Estimates for ideal, clean interfaces

{"compound": "cubic AlAs(110)/tetragonal CuAlSe2(103)", "method": "ML-r2SCAN+rVV10", "work of separation W_sep [J m-2]": 0.71}
{"compound": "Cu3Au-type VIr3(110)/monoclinic Cu2SnS3(010)", "method": "ML-r2SCAN+rVV10", "remark": "this method failed a lab check: work of separation", "work of separation W_sep [J m-2]": 3.29}
{"compound": "Na(110) on MgF2(110)", "method": "ML-r2SCAN+rVV10", "remark": "this method failed a lab check: a work of adhesion's change between two substrates", "work of separation W_sep [J m-2]": 0.5}
{"compound": "cubic AlP(110)/rhombohedral BiAlO3(11-20)", "method": "ML-r2SCAN+rVV10", "work of separation W_sep [J m-2]": 2.42}
{"compound": "Mn5Si3-type Ti5Si3(10-10)/orthorhombic K2S3(100)", "method": "ML-r2SCAN+rVV10", "remark": "this method failed a lab check: work of separation", "work of separation W_sep [J m-2]": 3.05}
{"compound": "body-centered cubic Nb(110)/cubic V3Si(111)", "method": "ML-r2SCAN+rVV10", "work of separation W_sep [J m-2]": 4.21}
{"compound": "orthorhombic Cr3C2(100)/hexagonal SrAg5(10-10)", "method": "ML-r2SCAN+rVV10", "work of separation W_sep [J m-2]": 2.31}
{"compound": "monoclinic Pt3Si(11-1)/γ-Ni(111)", "method": "ML-r2SCAN+rVV10", "work of separation W_sep [J m-2]": 3.88}
{"compound": "K(110) on MoB(112)", "method": "ML-r2SCAN+rVV10", "remark": "this method has passed no lab check, and failed one on pairs that react", "work of separation W_sep [J m-2]": 1.24}
{"compound": "CaCu5-type YCo5(0001)/hexagonal Ru(0001)", "method": "ML-r2SCAN+rVV10", "work of separation W_sep [J m-2]": 4.4}
{"compound": "cubic FeNi3(100)/orthorhombic Y3Ge5(011)", "method": "ML-r2SCAN+rVV10", "work of separation W_sep [J m-2]": 3.55}
{"compound": "γ-Ni(100)/monoclinic As2Se3(010)", "method": "ML-r2SCAN+rVV10", "remark": "this method failed a lab check: work of separation", "work of separation W_sep [J m-2]": 2.04}
{"compound": "body-centered cubic V(100)/trigonal La2O3(0001)", "method": "ML-r2SCAN+rVV10", "remark": "this method failed a lab check: work of separation", "work of separation W_sep [J m-2]": 1.8}
{"compound": "cubic Laves phase PrMg2(100)/anti-ThCr2Si2-type Gd2BiO2(001)", "method": "ML-r2SCAN+rVV10", "work of separation W_sep [J m-2]": 2.4}
{"compound": "rhombohedral Bi2Te2Se(0001)/trigonal CaZn2As2(10-11)", "method": "ML-r2SCAN+rVV10", "work of separation W_sep [J m-2]": 0.42}
{"compound": "NaCl-type InTe(110)/vacancy-ordered double perovskite Cs2ZrCl6(110)", "method": "ML-r2SCAN+rVV10", "remark": "this method failed a lab check: work of separation", "work of separation W_sep [J m-2]": 0.17}
{"compound": "trigonal Ta2C(0001)/cubic Li2S(111)", "method": "ML-r2SCAN+rVV10", "remark": "this method failed a lab check: work of separation", "work of separation W_sep [J m-2]": 1.04}
{"compound": "Al3Sc(111) on HfGeO4(001)", "method": "ML-r2SCAN+rVV10", "remark": "this method failed a lab check: a work of adhesion's change between two substrates", "work of separation W_sep [J m-2]": 1.49}
{"compound": "P4/nmm AgLaOS(102) on F-43m GaP(100)", "method": "ML-r2SCAN+rVV10", "work of separation W_sep [J m-2]": 1}
{"compound": "Ag(111) on MoC(10−11)", "method": "ML-r2SCAN+rVV10", "remark": "this method has passed no lab check, and failed one on pairs that react", "work of separation W_sep [J m-2]": 2.35}
{"compound": "cubic BaSe(100)/B1 LuN(100)", "method": "ML-r2SCAN+rVV10", "work of separation W_sep [J m-2]": 0.54}
{"compound": "P-3m1 Co2AlSi2(0001) on I4/mmm Y2BiO2(101)", "method": "ML-r2SCAN+rVV10", "work of separation W_sep [J m-2]": 1.65}
{"compound": "Hf(0001) on Sr-terminated SrZrO3(101)", "method": "ML-r2SCAN+rVV10", "remark": "this method failed a lab check: a work of adhesion's change between two substrates", "work of separation W_sep [J m-2]": 1.4}
{"compound": "hexagonal Ru(0001)/Fe2P-type Pd2Si(11-21)", "method": "ML-r2SCAN+rVV10", "work of separation W_sep [J m-2]": 4.32}